ML-DFT (r2SCAN) gives RuFePt$_2$ (space group I$\bar{4}$m2, #119) an elastic tensor component C$_{33}$ of 389 GPa.

ML-r2SCAN+rVV10 with HSE06 band edges gives SnSe (100) (Pnma) deposited on cubic ZnSe (110) a conduction band offset E$_c$(SnSe) − E$_c$(ZnSe) of 0.0 eV.